Estimated by a model fitted to DFT

* monoclinic HfO2, Mn on Hf's site next to interstitial F: surrogate HSE06 (remark: shallow levels aren't counted) -1/-2 level, VBM-referenced 2.14 eV
* Cu2O (Pn-3m), Cl on O's site next to Ti on Cu's site: surrogate HSE06 binding energy with pair and constituents neutral 1.52 eV
* 3C-SiC, P_Si-Re_C pair: ML-HSE06 E_B (neutral) 1.12 eV
* diamond (C), interstitial Be atom immediately neighbouring Be on the C sublattice: ML-estimated HSE06 binding energy of the complex formed via Be_C(-2) + Be_i(+1) → Be_C–Be_i(-1) 3.5 eV
* β-Ga2O3 (C2/m), nearest-neighbour configuration of Cl occupying one O site and As on the Ga sublattice: ML-HSE06 equilibrium binding energy at mid-gap -1.03 eV
* zinc-blende SiGe (F-43m), nearest-neighbor pair of an extra, interstitial F atom and a Be_i interstitial, an ordered alloy: ML-HSE06 (remark: shallow levels aren't counted) transition level above valence band (+1/-1) 0.78 eV
* alpha-Al2O3, Re_Al substitutional defect immediately neighbouring F occupying one O site: ML-predicted HSE06 (remark: shallow levels aren't counted) -1/-2 thermodynamic level (from VBM) 7.27 eV
* La2O3 (P-3m1), Te migration by the interstitial mechanism, hexagonal, charge +2: ML-estimated r2SCAN migration enthalpy 1.13 eV
* wurtzite AlN, single Fe atom replacing Al adjacent to Ba occupying one Al site: ML-predicted HSE06 neutral binding energy 0.54 eV
* zinc-blende InP (F-43m), W substituting for In paired with Y replacing an In atom: surrogate HSE06 binding energy when E_F lies at the conduction band's bottom 0.1 eV
* bulk 2H-WS2, H_i interstitial beside a Be_i interstitial: ML-HSE06 pair binding energy at total charge +1 1.85 eV
* baddeleyite (ZrO2), extra, interstitial C atom beside B at a Zr site: surrogate HSE06 binding energy of the pair in charge state +1 3.52 eV
* InGaZnO4 (P2/m), H_i defect with Mg on the In sublattice as its nearest neighbour, an ordered alloy: surrogate HSE06 (remark: shallow levels aren't counted) thermodynamic +1/0 level above the valence band 0.04 eV
* ZnO, -1 state of vacancy-mediated P_Zn (V_Zn partner), wurtzite: estimated r2SCAN energy barrier for diffusion (excluding formation) 2.44 eV
* cubic BN, complex of substitutional Ag on the B sublattice and Ta substituting for B: ML-predicted HSE06 (remark: shallow levels aren't counted) +2/+1 thermodynamic level (from VBM) 0.47 eV
* α-quartz SiO2 (P3221), Ge_Si-Sc_Si pair: estimated HSE06 complex binding energy with E_F at the valence band's top 0.17 eV
* c-In2O3, chlorine at an oxygen site beside silver replacing an indium atom: ML-predicted HSE06 charge-conserving binding energy for Ag_In(-1) + Cl_O(+1) → Ag_In–Cl_O(0) 1.08 eV
* zinc-blende GaAs (F-43m), S_As-Sc_Ga pair: surrogate HSE06 neutral-state association energy 0.28 eV
* HfZrO4 (Pc), extra Co atom between lattice sites adjacent to Ti on the Zr sublattice, an ordered alloy: ML-predicted HSE06 (remark: shallow levels aren't counted) transition level above valence band (+3/+2) 1.64 eV
* rutile SnO2, Ca-on-Sn substitution and the Hf_Sn substitutional defect side by side: surrogate HSE06 binding energy (positive if they attract) (Ca_Sn(+1) + Hf_Sn(+1) → Ca_Sn–Hf_Sn(+2)) 0.53 eV
* zinc-blende AlAs, first-neighbour pair formed by interstitial N and the Fe-on-Al substitution: surrogate HSE06 complex binding energy for total charge -2 -0.18 eV
* ZnSe, Si on the Zn site paired with a Zn vacancy, q = 0, zinc-blende: ML-r2SCAN migration barrier 1.95 eV
* β-Si3N4, Lu_Si-Sn_Si complex: ML-estimated HSE06 (remark: shallow levels aren't counted) (-1/-2) level measured from the valence band maximum 5.4 eV
* silicon, extra, interstitial cobalt atom next to interstitial hydrogen: surrogate HSE06 (remark: shallow levels aren't counted) transition level above valence band (+2/0) 0.06 eV
* cubic Sc2O3 (Ia-3), La occupying one Sc site next to one La atom in place of a host Sc atom: ML-estimated HSE06 (remark: shallow levels aren't counted) 0/-2 charge-state transition energy above the VBM 5.53 eV
* wurtzite GaN, Mo on Ga's site next to Y on Ga's site: ML-estimated HSE06 fixed-charge binding energy (q = +3) 0.08 eV
* zinc-blende ZnS, La in interstitial configuration in the +3 charge state: surrogate r2SCAN long-range migration barrier 1.33 eV